{"formula": "PbSn3O8", "sg": "C222", "xc": "ML-DD-RSH-CAM with spin-orbit coupling", "estimated VBM–CBM gap [eV]": 3.68}
{"formula": "hexagonal GeLiPr", "sg": "P-62m, no. 189", "xc": "ML-HSE", "remark": "4f levels left out", "estimated VBM–CBM gap [eV]": 0.00}
{"formula": "rhombohedral Bi2K2Li2Sr", "sg": "R-3m, no. 166", "xc": "ML-G0W0 with spin-orbit coupling", "estimated VBM–CBM gap [eV]": 1.00}
{"formula": "LaGd2Ta3N6O3", "sg": "Pna21", "xc": "ML-HSE", "estimated VBM–CBM gap [eV]": 2.19}
{"formula": "triclinic C24H22S4O6", "sg": "P-1, no. 2", "xc": "ML-HSE", "estimated VBM–CBM gap [eV]": 2.25}
{"formula": "triclinic AsH6C7NOF", "sg": "P-1, no. 2", "xc": "ML-HSE", "estimated VBM–CBM gap [eV]": 3.54}
{"formula": "triclinic CeCsMn3O8W", "sg": "P-1, no. 2", "xc": "ML-HSE", "estimated VBM–CBM gap [eV]": 2.17}
{"formula": "monoclinic C14H12ClNO", "sg": "Pc, no. 7", "xc": "ML-HSE", "estimated VBM–CBM gap [eV]": 3.78}
{"formula": "trigonal BiNbO6Sr", "sg": "P-31c, no. 163", "xc": "ML-HSE", "estimated VBM–CBM gap [eV]": 3.09}
{"formula": "tetragonal Ba3MgTe4", "sg": "P4222, no. 93", "xc": "ML-DD-RSH-CAM with spin-orbit coupling", "estimated VBM–CBM gap [eV]": 2.50}
{"formula": "GaSbO4", "sg": "Pnma", "xc": "ML-HSE", "estimated VBM–CBM gap [eV]": 3.24}
{"formula": "BaGaON", "sg": "R3c", "xc": "ML-HSE", "estimated VBM–CBM gap [eV]": 3.22}